Machine-learning estimates, not calculations

Pm-3m ZrRu(111)/Pnma PtGe(001) | surrogate r2SCAN+rVV10 | ideal work of separation: 3.9 J m-2
Pm-3m CoAl(110)/P6_3/mmc Co(10-10) | surrogate r2SCAN+rVV10 | ideal work of separation: 4.1 J m-2
Pna2_1 ZnSiN2(010)/R-3c InF3(10-14) | surrogate r2SCAN+rVV10 | ideal work of separation: 2.5 J m-2
Pm-3m NbRh3(100) on I4/mmm WSi2(001) | surrogate r2SCAN+rVV10 | ideal work of separation: 5.2 J m-2
R-3m LiPb(11-20) on Cmc21 HfGeTe4(010) | surrogate r2SCAN+rVV10 (remark: this method failed a lab check: work of separation) | ideal work of separation: 0.5 J m-2
Fm-3m Ag(111)/P-3m1 Pr2O3(0001) | surrogate r2SCAN+rVV10 (remark: this method failed a lab check: work of separation) | ideal work of separation: 0.9 J m-2
Fm-3m SrO(100)/C2/m As2Te3(201) | surrogate r2SCAN+rVV10 | ideal work of separation: 0.4 J m-2
Pm-3m BaMoO3(110)/P6/mmm VB2(10-11) | surrogate r2SCAN+rVV10 | ideal work of separation: 1.6 J m-2
R-3m PdCoO2(0001) on Imma BaAg2(011) | surrogate r2SCAN+rVV10 | ideal work of separation: 3 J m-2
Ni(111)/MoO2(010) stack | surrogate r2SCAN+rVV10 (remark: this method has passed no lab check, and failed one on pairs that react) | ideal work of separation: 1.9 J m-2
Fm-3m Pt(100)/Pm-3m HfIr3(111) | surrogate r2SCAN+rVV10 | ideal work of separation: 5 J m-2
Pm-3m Sc3InN(100)/Fd-3m PrMg2(100) | surrogate r2SCAN+rVV10 | ideal work of separation: 2.2 J m-2
P-4m2 CdZnTe2(100) [zincblende (110)] on P63mc ZnO(0001)B | surrogate r2SCAN+rVV10 | ideal work of separation: 0.9 J m-2
P-6m2 TaN(11-20) on R-3c NaNO3(0001) | surrogate r2SCAN+rVV10 (remark: this method failed a lab check: work of separation) | ideal work of separation: 3.4 J m-2
Pnma SrSnO3(001)/F-43m NbFeSb(110) | surrogate r2SCAN+rVV10 | ideal work of separation: 2.5 J m-2
Pm-3m ScAl3(100) on P-42m AgIn5Se8(001) | surrogate r2SCAN+rVV10 (remark: this method failed a lab check: work of separation) | ideal work of separation: 1.2 J m-2
Pnma LaScO3(100)/Fm-3m MnS(100) | surrogate r2SCAN+rVV10 | ideal work of separation: 1 J m-2
P2_1/m Pt6Si5(001)/P6_3/mmc SrAgP(10-10) | surrogate r2SCAN+rVV10 (remark: this method failed a lab check: work of separation) | ideal work of separation: 1.4 J m-2
P6_3/mmc Sr(10-10)/Pbam Ca2SnO4(010) | surrogate r2SCAN+rVV10 (remark: this method failed a lab check: work of separation) | ideal work of separation: 2.8 J m-2
F-43m ZnS(111)A on R-3m TlSbTe2(0001) | surrogate r2SCAN+rVV10 | ideal work of separation: 0.3 J m-2
Fm-3m Al(111)/I4/mmm KAgO(110) | surrogate r2SCAN+rVV10 (remark: this method failed a lab check: work of separation) | ideal work of separation: 0.8 J m-2
Ag(001)/SrVO3(110) stack | surrogate r2SCAN+rVV10 (remark: this method has passed no lab check, and failed one on pairs that react) | ideal work of separation: 0.8 J m-2
I4/mmm Bi2O2Se(101)/Fm-3m LaN(100) | surrogate r2SCAN+rVV10 | ideal work of separation: 1.1 J m-2
P42/mnm IrO2(100) on R-3 ZnSnF6(01-12) | surrogate r2SCAN+rVV10 (remark: this method failed a lab check: work of separation) | ideal work of separation: 1.3 J m-2